MoB contact to AlP(001) by ML-r2SCAN with HSE06 band edges (remark: this method failed a lab check) => Ec − EF at the interface 0.77 eV
MgSe/Zn0.625Mg0.375S on In0.125Ga0.875P(110) by ML-HSE06 with spin–orbit coupling (remark: this method failed a lab check) => band offset VBM(MgSe) − VBM(Zn0.625Mg0.375S) 0.40 eV
non-crystalline Ge0.31Si0.17Te0.27Se0.25 by ML-r2SCAN+D3 (remark: a learned potential made the glass) => predicted bandgap energy with band tails omitted 1.31 eV
Ho contact to ZnS(110) by ML-r2SCAN => interface energy E_int -4.30 J/m^2
Ni3Sb contact to SiGe(100) by ML-r2SCAN => interface energy E_int 0.08 J/m^2
gallium aluminum arsenide GaAlAs2 (space group P-4m2, tetragonal), Mg replacing Al, under the most favorable growth conditions for the defect by ML-r2SCAN with HSE06 band edges (remark: further charges may be stable) => midgap formation energy 0.30 eV
B14H32Cl6P2Se (space group P-1, triclinic) by ML-r2SCAN+rVV10 => electron effective mass 5.3 m_e
lanthanum tin oxide La4Sn3O12 (space group P1, triclinic), interstitial Sn by ML-HSE06 (remark: further charges may be stable) => donor level (+1/0) above Ev 3.58 eV
non-crystalline La0.58Si0.29Ti0.13O1.71 by ML-r2SCAN (remark: a learned potential made the glass) => energy of formation per atom -3.46 eV per atom
Sr5AlGaBi2Sb4 (space group P312, trigonal) by ML-HSE06 => predicted bandgap energy 0.40 eV
Lu2InIr4Pt6 intermetallic (space group Fd-3m, cubic) by ML-r2SCAN (remark: without LO-TO splitting) => maximum zone-center phonon frequency (no LO-TO splitting) 215 cm⁻¹
Ga17O21Sb3 (space group P1, triclinic), Sb antisite on the O site by ML-r2SCAN with HSE06 band edges (remark: further charges may be stable) => acceptor level (0/-1) above Ev 1.06 eV